These calculated values have been blurred a little, so none is exact

approximate HSE predicts that Sn on Hf's site next to interstitial H in monoclinic HfO2 in P21/c has a transition level above valence band (+1/-1) of 3.84 eV.